Estimates for ideal, clean interfaces

Crystal & Functional & Remark & W_sep [J m⁻²] \\
\hline
MgNb2O6(100) [Pbcn]/FeP2(010) [Pnnm] & estimated r2SCAN+rVV10 & - & 0.6 \\
P-3m1 Sc2C(01-11) on I41/amd HfSiO4(101) & estimated r2SCAN+rVV10 & this method failed a lab check: work of separation & 2 \\
In(001) [I4/mmm]/MoS2(0001) [P6_3/mmc] & estimated r2SCAN+rVV10 & this method failed a lab check: work of separation & 0.4 \\
CuMnAs(001) [P4/nmm]/Sr3V2O8(01-12) [R-3m] & estimated r2SCAN+rVV10 & this method failed a lab check: work of separation & 0.9 \\